Estimated by a model fitted to DFT

formula & case & method & remark & result \\
\hline
monoclinic ZrO2 & W on Zr's site next to interstitial Fe & surrogate HSE06 & - & binding energy of the complex formed via W_Zr(+2) + Fe_i(+2) → W_Zr–Fe_i(+4) -0.41 eV \\
bixbyite In2O3 & P at a site normally held by O paired with the Mn_In substitutional defect at nearest-neighbour distance & estimated HSE06 & shallow levels aren't counted & thermodynamic +1/0 level above the valence band 2.32 eV \\